Learned estimates of DFT results (not calculations)

Q: What does ML-DFT-r2SCAN give for Cu2Li (space group No. 60)?
A: The interband ε2 at 0.75 eV is 36.7.

Task: estimate the ML-DFT-r2SCAN result for Co4Ru3Ga5 (space group P4/mmm).
Answer: interband ε2 at 0.75 eV 42.2

Task: estimate the ML-DFT-r2SCAN result for Al5Cu3Y2 (space group No. 72).
Answer: interband ε2 at 0.75 eV 39.9

Task: estimate the ML-DFT-r2SCAN result for AlCo2Pt3 (space group No. 65).
Answer: interband ε2 at 0.75 eV 37.1

Task: estimate the ML-DFT-r2SCAN result for Ag2Fe3Ga2La2 (space group No. 2).
Answer: interband ε2 at 0.75 eV 49.7

Q: What does ML-DFT-r2SCAN give for Ag2Ni3ScY3 (space group No. 8)?
A: The interband ε2 at 0.75 eV is 47.5.

Task: estimate the ML-DFT-r2SCAN result for Au7BaPt5 (space group No. 35).
Answer: interband ε2 at 0.75 eV 48.9

Task: estimate the ML-DFT-r2SCAN result for CGaSc2Ti (space group No. 75).
Answer: interband ε2 at 0.75 eV 3.10

Task: estimate the ML-DFT-r2SCAN result for Al3Sc10Te3 (space group No. 189).
Answer: interband ε2 at 0.75 eV 33.4

Task: estimate the ML-DFT-r2SCAN result for La2Pt6SiB (space group I4mm).
Answer: interband ε2 at 0.75 eV 29.8

Q: What does ML-DFT-r2SCAN give for Ag9CaIn2Ti2Zn (space group No. 215)?
A: The interband ε2 at 0.75 eV is 56.

Q: What does ML-DFT-r2SCAN give for CGe6In11TiV (space group No. 46)?
A: The interband ε2 at 0.75 eV is 49.5.

Q: What does ML-DFT-r2SCAN give for Sc2Pt5Zn (space group Pbam)?
A: The interband ε2 at 0.75 eV is 10.6.

Task: estimate the ML-DFT-r2SCAN result for SrFe2Ti (space group Cmcm).
Answer: interband ε2 at 0.75 eV 28.3

Task: estimate the ML-DFT-r2SCAN result for MnIr3Al2 (space group Cmmm).
Answer: interband ε2 at 0.75 eV 25.7

Q: What does ML-DFT-r2SCAN give for Au3Ca18In12Y (space group No. 123)?
A: The interband ε2 at 0.75 eV is 39.0.

Task: estimate the ML-DFT-r2SCAN result for AsLaPd5 (space group No. 123).
Answer: interband ε2 at 0.75 eV 24.0

Task: estimate the ML-DFT-r2SCAN result for Co3Mn3Te2 (space group No. 160).
Answer: interband ε2 at 0.75 eV 13.7

Q: What does ML-DFT-r2SCAN give for CaN2SnZn (space group No. 129)?
A: The interband ε2 at 0.75 eV is 5.5.

Q: What does ML-DFT-r2SCAN give for Ge4Ni6Ti (space group No. 187)?
A: The interband ε2 at 0.75 eV is 42.7.

Q: What does ML-DFT-r2SCAN give for CaCoGa2 (space group No. 62)?
A: The interband ε2 at 0.75 eV is 33.4.

Q: What does ML-DFT-r2SCAN give for Ge2IrNiY (space group No. 129)?
A: The interband ε2 at 0.75 eV is 34.8.

Task: estimate the ML-DFT-r2SCAN result for Pt3Rh7Sb4 (space group C2/m).
Answer: interband ε2 at 0.75 eV 49.1

Q: What does ML-DFT-r2SCAN give for InNi2Y2 (space group No. 127)?
A: The interband ε2 at 0.75 eV is 51.2.

Q: What does ML-DFT-r2SCAN give for Al18Bi4In6Sr3Zr (space group No. 12)?
A: The interband ε2 at 0.75 eV is 83.

Q: What does ML-DFT-r2SCAN give for FeSi4TaTi2 (space group No. 157)?
A: The interband ε2 at 0.75 eV is 44.8.

Q: What does ML-DFT-r2SCAN give for Au4CaYZn2 (space group No. 123)?
A: The interband ε2 at 0.75 eV is 53.

Task: estimate the ML-DFT-r2SCAN result for Ni2Pt3Sr (space group No. 191).
Answer: interband ε2 at 0.75 eV 52

Q: What does ML-DFT-r2SCAN give for La12Y3Sc (space group P4/mmm)?
A: The interband ε2 at 0.75 eV is 54.

Q: What does ML-DFT-r2SCAN give for CuRhSnY (space group No. 216)?
A: The interband ε2 at 0.75 eV is 21.4.

Q: What does ML-DFT-r2SCAN give for Au4Mn3 (space group No. 139)?
A: The interband ε2 at 0.75 eV is 32.1.

Task: estimate the ML-DFT-r2SCAN result for Ba2PdPt (space group No. 38).
Answer: interband ε2 at 0.75 eV 25.0